Learned estimates of DFT results for real and hypothetical materials (not first-principles results):

With ML-r2SCAN, we obtain for Zr3VAl2Cl2 (P3m1) an estimated band gap of 0.0 eV.